Machine-learning estimates, not calculations

We ran ML-estimated HSE06 on a pair made of Ca on the Hf site and Sn on the Hf site in polar orthorhombic hafnium dioxide in Pca2₁ (remark: shallow levels aren't counted) and found that its E(0/2-) - E_VBM is 1.26 eV.